Machine-learning estimates, not calculations

Compound  Space group  System  Theory  Remark  Result
hexagonal La2O3  P-3m1  Be_La substitution paired with cadmium substituting for lanthanum  ML-estimated HSE06  -  defect-pair binding energy for Be_La(+1) + Cd_La(0) → Be_La–Cd_La(+1) 0.79 eV
bulk 2H-WSe2  -  nearest-neighbor pair of a W_i interstitial and Ta replacing a W atom  surrogate HSE06  -  binding energy of the neutral pair 1.82 eV
diamond-cubic Ge  Fd-3m  one K atom in place of a host Ge atom next to C at a site normally held by Ge  ML-HSE06  shallow levels aren't counted  energy of the -1/-2 transition above the valence band top 0.65 eV
monoclinic HfO2  -  one Be atom in place of a host Hf atom with F at an interstitial site as its nearest neighbour  estimated HSE06  -  E_B (neutral) 0.81 eV
Hf0.5Zr0.5O2 in hafnia's polar orthorhombic form, with Hf and Zr in alternate (001) planes  -  Cu on Zr's site next to Y on Hf's site  ML-estimated HSE06  shallow levels aren't counted  -3/-4 ionization level above the VBM 3.26 eV
β-SiC  -  substitutional Li on the Si sublattice next to a missing Si atom  estimated HSE06  shallow levels aren't counted  energy of the -1/-2 transition above the valence band top 1.63 eV
c-BN  -  C replacing a N atom next to Mg replacing a B atom  ML-HSE06  -  binding energy (positive if they attract) (C_N(+1) + Mg_B(+1) + h⁺ → C_N–Mg_B(+3)) 1.68 eV
zinc-blende CdTe  -  +1 state of interstitial Ti  ML-predicted HSE06  -  kinetic barrier to long-range diffusion 0.8 eV
cuprite Cu2O  -  interstitial Ni in the first coordination shell of I at a site normally held by O  ML-predicted HSE06  -  binding energy at E_F = the valence band's top -0.45 eV
Si-I  -  nearest-neighbour pair of the Pd_Si substitutional defect and substitutional Ga on the Si site  estimated HSE06  -  Fermi-level-dependent binding energy at the valence band's top 1.2 eV
α-quartz SiO2  P3221  interstitial nitrogen beside aluminum replacing a silicon atom  ML-HSE06  -  pair binding energy at total charge 0 1.78 eV
wurtzite GaN  -  nearest-neighbour pair of an interstitial C atom and interstitial F  ML-HSE06  -  binding energy for all-neutral constituents 2.79 eV
bulk 2H-MoS2  -  Lu_Mo-Na_Mo complex  ML-HSE06  shallow levels aren't counted  ε(-1/-2) − E_V 0.43 eV
zinc-blende ZnSe  F-43m  first-neighbour pair formed by Si at a site normally held by Zn and Hf on the Zn sublattice  surrogate HSE06  -  binding energy for all-neutral constituents 0.48 eV
bixbyite In2O3  -  Ca_In-Ti_In pair  estimated HSE06  -  binding energy, neutral complex from neutral partners 2.56 eV
zinc-blende InP  -  Be on the In site next to Cl in place of one P atom  ML-estimated HSE06  -  Fermi-level-dependent binding energy at the valence band's top 0.95 eV
β-Ga2O3  -  first-neighbour pair formed by the Ga_i defect and the K interstitial  estimated HSE06  -  equilibrium binding energy at mid-gap -0.89 eV
wurtzite AlN  -  interstitial Ag atom, q = +2  ML-HSE06  -  migration barrier 1.05 eV
c-BAs  -  defect pair of tellurium replacing arsenic and an interstitial vanadium atom  surrogate HSE  -  binding energy Eb for p-type limit, EF = Ev (> 0 is attractive) -0.42 eV
crystalline InGaZnO4, with Ga and Zn ordered in rows  -  Sr_Zn substitution paired with a vacancy on the indium site  ML-estimated HSE06  -  pair binding energy for a Fermi level at mid-gap 0.53 eV
β-Si3N4  -  Y_Si-H_i pair  ML-HSE06  -  binding energy for all-neutral constituents 4.61 eV
wurtzite BeO  -  vacancy of O next to interstitial Co  ML-estimated HSE06  -  equilibrium binding energy at the conduction band's bottom 1.3 eV
C  -  Mg interstitial carrying total charge 0, diamond-cubic  ML-HSE06  -  migration barrier 1.86 eV
monoclinic ZrO2  P21/c  Nb_Zr-Ta_Zr complex  ML-estimated HSE06  -  binding energy (positive if they attract) (between neutral defects) 0.39 eV